Neural-network predictions for possibly hypothetical materials.

With ML-r2SCAN+rVV10, we obtain for rhombohedral AgScO2 (01-12) grown on hexagonal Ta2AlC (0001) (remark: this method failed a lab check) a work of separation (WoS) of 3.20 J/m2.

With ML-r2SCAN+rVV10, we obtain for D8m W5Si3 (101) grown on trigonal Ge2As2Te5 (0001) (remark: this method failed a lab check) a work of separation (WoS) of 1.77 J/m2.